Predictions of a model fitted to DFT for possibly hypothetical materials:

Q: What does ML-r²SCAN+U give for LaNbO4 (C2/m)?
A: The elastic tensor component C66 is 20.7 GPa.

Task: estimate the ML-r²SCAN+U result for MgCdNi2Pt2S8 (P1).
Answer: elastic tensor component C66 30.6 GPa

Q: What does ML-r²SCAN+rVV10 give for W2Se (P4/nmm)?
A: The elastic tensor component C66 is 118.4 GPa.

Q: What does ML-r2SCAN give for Zr3Mo4Si4 (Immm)?
A: The elastic tensor component C66 is 145.8 GPa.

Q: What does ML-r2SCAN give for RhAuAl2 (P4/mmm)?
A: The elastic tensor component C66 is 72.5 GPa.

Task: estimate the ML-r²SCAN+rVV10 result for BaAl2Se4 (Cccm).
Answer: elastic tensor component C66 22.0 GPa

Task: estimate the ML-r2SCAN result for TiRh3 (C2/m).
Answer: elastic tensor component C66 157.5 GPa

Q: What does ML-r2SCAN give for LaHfZnAu2 (I-4m2)?
A: The elastic tensor component C66 is 38.7 GPa.

Q: What does ML-r2SCAN give for Pd2AgGa (P4/mmm)?
A: The elastic tensor component C66 is 46.8 GPa.

Task: estimate the ML-r²SCAN+U result for EuFe(PO4)2 (P-1).
Answer: elastic tensor component C66 40.9 GPa

Task: estimate the ML-r²SCAN+rVV10 result for TiH4N3K (Pnma).
Answer: elastic tensor component C66 17.2 GPa

Q: What does ML-r2SCAN give for Ta2MgGa (P4/mmm)?
A: The elastic tensor component C66 is 99.0 GPa.